A fitted model's guesses for possibly hypothetical materials (not simulated directly)

When amorphous Y54S46 oxynitride with 34% N is calculated with ML-r²SCAN (remark: a learned potential made the glass), the ΔE_f is -2.46 eV/atom. We ran ML-r2SCAN+D3 on glassy As₉Ge₃₃Se₄₅Te₁₃ (remark: a learned potential made the glass) and found that its ΔE_f is -0.09 eV/atom. When glassy Al₀.₈₂Y₀.₁Si₀.₀₈O₁.₅₄ is calculated with ML-r²SCAN (remark: a learned potential made the glass), the ΔE_f is -3.17 eV/atom. When glassy La₀.₃₈Y₀.₃₁Si₀.₃₁O₁.₆₅₅ is calculated with ML-r²SCAN (remark: a learned potential made the glass), the ΔE_f is -3.47 eV/atom. When amorphous Sb89Sc11 oxynitride with 29% N is calculated with ML-r²SCAN (remark: a learned potential made the glass), the ΔE_f is -1.37 eV/atom. We ran ML-r²SCAN on amorphous Mg43Y41Si16 oxide (remark: a learned potential made the glass) and found that its ΔE_f is -3.27 eV/atom. We ran ML-r2SCAN+D3 on glassy Ga₂₁Ge₁₂S₁₀Se₅₇ (remark: a learned potential made the glass) and found that its ΔE_f is -0.37 eV/atom. When glassy Si₀.₇₂Al₀.₁₉Sr₀.₀₉O₁.₈₁₅ is calculated with ML-r²SCAN (remark: a learned potential made the glass), the ΔE_f is -3.00 eV/atom.